{"formula": "orthorhombic MgHg2Se3", "sg": "Cmc21", "case": "H_i", "xc": "ML-r2SCAN+rVV10 with HSE06 band edges", "remark": "further charges may be stable", "(+/0) charge transition level above the VBM [eV]": 1.12}
{"formula": "monoclinic CdV2O6", "sg": "C2/m", "case": "W_V", "xc": "ML-DD-RSH-CAM", "remark": "further charges may be stable", "(+/0) charge transition level above the VBM [eV]": 2.92}